formula  space group  method  highest plasma frequency [eV]
Ti<sub>6</sub>Ga<sub>3</sub>Al  P2<sub>1</sub>/m  ML-r2SCAN meta-GGA  1.79
MoV2Ir  Ama2  ML-r2SCAN meta-GGA  4.15
Cr<sub>2</sub>ZnAu<sub>9</sub>  Pnma  ML-r2SCAN meta-GGA  4.87
Zn<sub>8</sub>Ir<sub>6</sub>PdRh  R-3m  ML-r2SCAN meta-GGA  6.58
CePdSnGe  Cmcm  ML-r2SCAN meta-GGA  3.87
BaCo<sub>4</sub>BiTe<sub>6</sub>  R-3m  ML-r2SCAN meta-GGA  2.26
Ta<sub>4</sub>NiPt  I422  ML-r2SCAN meta-GGA  3.96
Dy<sub>2</sub>Au<sub>2</sub>Al  Ccc2  ML-r2SCAN meta-GGA  4.58
Sr<sub>2</sub>La<sub>3</sub>Co<sub>4</sub>BO<sub>15</sub>  R3m  ML-r2SCAN+U  1.90
CeFeGe  P4/nmm  ML-r2SCAN meta-GGA  2.11
SrPtZn2In  P-3m1  ML-r2SCAN meta-GGA  5.54
YUAl<sub>6</sub>  P4<sub>2</sub>/mmc  ML-r2SCAN meta-GGA  3.84
Mg<sub>2</sub>Au<sub>8</sub>Al  Immm  ML-r2SCAN meta-GGA  6.72
Sr3MgSn12  P4/mmm  ML-r2SCAN meta-GGA  4.86
YRh<sub>2</sub>Zn<sub>2</sub>  Pna2<sub>1</sub>  ML-r2SCAN meta-GGA  3.40
Th2ZrZnCoPt2  Imma  ML-r2SCAN meta-GGA  3.56
Co2ZnGa8  C2/m  ML-r2SCAN meta-GGA  4.28
Zr2V3Cu2  C2/m  ML-r2SCAN meta-GGA  2.61
Tm<sub>4</sub>Ag<sub>3</sub>In<sub>2</sub>  C2/m  ML-r2SCAN meta-GGA  3.27
NiZnRhIr  R3m  ML-r2SCAN meta-GGA  5.74
BaIr3Ge2  P6/mmm  ML-r2SCAN meta-GGA  7.76
MgNiSb<sub>2</sub>  Fmm2  ML-r2SCAN+rVV10  5.24
BaCu2Sn2  C2/m  ML-r2SCAN meta-GGA  4.93
MgIr<sub>2</sub>Sn<sub>2</sub>  Immm  ML-r2SCAN meta-GGA  6.17
La2MnPd4Bi3  P-4m2  ML-r2SCAN meta-GGA  2.97
Sc<sub>2</sub>CAs  P6<sub>3</sub>/mmc  ML-r2SCAN meta-GGA  5.97
Zr3MnIr2ZnIn2  Amm2  ML-r2SCAN meta-GGA  2.90
Ti<sub>2</sub>AlN  P6<sub>3</sub>/mmc  ML-r2SCAN meta-GGA  4.10
Y2CdNi3AgPt6  Cm  ML-r2SCAN meta-GGA  3.72
Zr<sub>2</sub>Fe<sub>3</sub>Ru  P6<sub>3</sub>/mmc  ML-r2SCAN meta-GGA  2.90
BaCo<sub>2</sub>P<sub>2</sub>  I4/mmm  ML-r2SCAN meta-GGA  4.67
CaRuPF  P4/nmm  ML-r2SCAN meta-GGA  3.30